| Formula | Functional | Remark | Young's modulus of elasticity [GPa] |
|---|---|---|---|
| a-Sn25Sb20P29S26 | ML-r2SCAN+rVV10 | a learned potential made the glass | 33.8 |
| a-Ge0.43Te0.32Al0.25O0.75N0.75 | ML-r2SCAN+rVV10 | a learned potential made the glass | 89 |
| a-B50C8N38H4 (at.%, mass density 3.013 g cm⁻³) | ML-r2SCAN+rVV10 | a learned potential made the glass | 521 |
| a-Al53B27N20 (mass density 2.484 g cm⁻³) | ML-r2SCAN+rVV10 | a learned potential made the glass | 172 |